# Values estimated by a neural network for real and hypothetical materials

At the ML-r2SCAN+rVV10 level, a Ni(100) contact to monolayer HfSe2 shows an unrelaxed work of adhesion of 1.34 J/m^2. At the ML-r²SCAN level, melt-quenched amorphous Al0.57Ge0.4Sc0.03O1.7 (remark: a learned potential made the glass) shows a predicted band gap E_g including band-tail states of 3.76 eV.